Estimated by a model fitted to DFT

When a Mg substitutional neighboring a Cl substitutional (Mg_C–Cl_C) in C (space group Fd-3m, No. 227) is calculated with estimated HSE06 (remark: shallow levels aren't counted), the transition level ε(0/1-) measured from the VBM is 3.45 eV. When interstitial Ni neighboring Si incorporated on the As sublattice (Ni_i–Si_As) in zinc-blende AsGa (space group F-43m, No. 216) is calculated with estimated HSE06, the E_b (positive means attraction) for Si_As¹⁻ + Ni_i⁰ -> (Si_As–Ni_i)¹⁻ is 0.22 eV. We ran estimated HSE06 on Si on O's site next to interstitial Cl in HfSiO4 (space group I41/amd) (remark: shallow levels aren't counted) and found that its transition level ε(7+/5+) measured from the VBM is 0.78 eV. When Cd migration by the interstitial mechanism in WS2 (space group P63/mmc) (bulk 2H, charge 0) is calculated with surrogate r²SCAN, the migration barrier is 1.09 eV. We ran ML-estimated r²SCAN on Nb interstitial migration in θ-Al2O3 (space group C2/m, No. 12) (+2 charge state) and found that its migration barrier is 1.32 eV. We ran estimated HSE06 on B on Si's site next to Mg on Si's site in diamond cubic Si (space group Fd-3m) and found that its E_b (positive means attraction) for B_Si¹⁻ + Mg_Si¹⁻ -> (B_Si–Mg_Si)²⁻ is 0.01 eV. We ran surrogate r²SCAN on Sb interstitial migration in diamond-cubic Ge (space group Fd-3m, No. 227) (+1 charge state) and found that its migration barrier is 0.91 eV. When interstitial vanadium neighboring interstitial Ni in 4H-CSi is calculated with ML-predicted HSE06, the E_b (positive means attraction) for Ni_i⁰ + vanadium_i⁰ -> (Ni_i–vanadium_i)⁰ is 1.05 eV. When O on Hf's site next to W on Hf's site in HfO2 (space group Pca21) is calculated with surrogate HSE06 (remark: shallow levels aren't counted), the transition level ε(4-/5-) measured from the VBM is 5.2 eV. When interstitial Co neighboring W incorporated on the In sublattice (Co_i–W_In) in GaInO4Zn (space group P2/m, No. 10) (ordered alloy) is calculated with ML-estimated HSE06 (remark: shallow levels aren't counted), the transition level ε(3+/2+) measured from the VBM is 2.21 eV. We ran estimated HSE06 on Sr on Zn's site next to a vacancy of Zn in wurtzite ZnO (space group P63mc) and found that its E_b (positive means attraction) for Sr_Zn⁰ + v_Zn⁰ -> (Sr_Zn–v_Zn)⁰ is 0.86 eV. When Hf on Ga's site next to interstitial Ga in wurtzite GaN (space group P63mc) is calculated with ML-estimated HSE06, the E_b (positive means attraction) for Hf_Ga¹⁺ + Ga_i³⁺ -> (Hf_Ga–Ga_i)⁴⁺ is -1.05 eV. When Sr incorporated on the Mg sublattice neighboring Li incorporated on the Mg sublattice (Sr_Mg–Li_Mg) in rock-salt MgO is calculated with surrogate HSE06 (remark: shallow levels aren't counted), the transition level ε(2+/1+) measured from the VBM is 0.01 eV. When interstitial Li neighboring Sn incorporated on the Si sublattice (Li_i–Sn_Si) in beta-N4Si3 is calculated with ML-predicted HSE06, the E_b (positive means attraction) for Fermi level at the conduction band minimum is 0.22 eV. When W interstitial migration in wurtzite BeO (space group P63mc, No. 186) (neutral) is calculated with ML-predicted r²SCAN, the migration barrier is 1.84 eV. When a La antisite on the Al site neighboring K incorporated on the La sublattice (La_Al–K_La) in rhombohedral perovskite AlLaO3 is calculated with ML-HSE06, the E_b (positive means attraction) for neutral defects is 0.78 eV. We ran surrogate r²SCAN on diffusion of Ni-site W via Ni vacancies in orthorhombic NiSi (space group Pnma, No. 62) and found that its migration barrier is 2.44 eV. We ran ML-predicted HSE06 on I incorporated on the Te sublattice neighboring Hf incorporated on the Cd sublattice (I_Te–Hf_Cd) in zinc-blende CdTe (space group F-43m, No. 216) (remark: shallow levels aren't counted) and found that its transition level ε(3+/1+) measured down from the CBM is 0.53 eV. We ran estimated HSE06 on interstitial C neighboring N incorporated on the O sublattice (C_i–N_O) in rutile O2Ti (space group P42/mnm, No. 136) and found that its E_b (positive means attraction) for N_O¹⁻ + C_i¹⁺ -> (N_O–C_i)⁰ is 0.62 eV. We ran ML-predicted HSE06 on Sb on Sn's site next to Si on Sn's site in rutile SnO2 (space group P42/mnm) and found that its E_b (positive means attraction) for Sb_Sn¹⁺ + Si_Sn⁰ -> (Sb_Sn–Si_Sn)¹⁺ is 0.11 eV. We ran ML-r²SCAN on Ge migration by the interstitial mechanism in BAs (space group F-43m) (zinc-blende, charge -2) and found that its migration barrier is 1.65 eV. When Zr interstitial migration in rhombohedral FOY (space group R-3m, No. 166) (+4 charge state) is calculated with surrogate r²SCAN, the migration barrier is 2.44 eV. When Sn incorporated on the Sr sublattice neighboring Be incorporated on the Ti sublattice (Sn_Sr–Be_Ti) in tetragonal O3SrTi is calculated with estimated HSE06, the E_b (positive means attraction) for Be_Ti²⁻ + Sn_Sr⁰ -> (Be_Ti–Sn_Sr)²⁻ is 0.15 eV. We ran ML-predicted HSE06 on a Si antisite on the O site neighboring Be incorporated on the Si sublattice (Si_O–Be_Si) in α-quartz O2Si (space group P3221, No. 154) (remark: shallow levels aren't counted) and found that its transition level ε(0/1-) measured from the VBM is 4.97 eV. When P interstitial migration in β-Ga2O3 (space group C2/m, No. 12) (+1 charge state) is calculated with estimated r²SCAN, the migration barrier is 0.96 eV. We ran ML-estimated HSE06 on As on N's site next to interstitial N in wurtzite AlN (space group P63mc) and found that its E_b (positive means attraction) for As_N¹⁺ + N_i¹⁺ -> (As_N–N_i)²⁺ is 1.16 eV. When interstitial O neighboring O incorporated on the S sublattice (O_i–O_S) in 2H-MoS2 is calculated with ML-estimated HSE06, the E_b (positive means attraction) for neutral defects is 0.44 eV. We ran ML-HSE06 on Li incorporated on the Zn sublattice neighboring Cu incorporated on the Zn sublattice (Li_Zn–Cu_Zn) in zinc-blende SeZn (remark: shallow levels aren't counted) and found that its transition level ε(1-/2-) measured from the VBM is 1.03 eV. We ran ML-HSE06 on interstitial O neighboring Fe incorporated on the Al sublattice (O_i–Fe_Al) in cubic AlAs and found that its E_b (positive means attraction) for neutral defects is 0.22 eV. We ran ML-predicted HSE06 on Ta incorporated on the Zr sublattice neighboring Fe incorporated on the Zr sublattice (Ta_Zr–Fe_Zr) in ordered Hf0.5Zr0.5O2 (space group Pc, No. 7) (ordered alloy) and found that its E_b (positive means attraction) for Fe_Zr¹⁺ + Ta_Zr¹⁺ -> (Fe_Zr–Ta_Zr)²⁺ is -0.08 eV. When Ba on Zr's site next to C on Zr's site in monoclinic ZrO2 (space group P21/c) is calculated with ML-predicted HSE06 (remark: shallow levels aren't counted), the transition level ε(2-/4-) measured from the VBM is 4.65 eV. We ran ML-HSE06 on Fe on Ce's site next to Ga on O's site in ceria (CeO2) (space group Fm-3m) and found that its E_b (positive means attraction) for Fe_Ce¹⁻ + Ga_O⁵⁺ -> (Fe_Ce–Ga_O)⁴⁺ is 2.22 eV.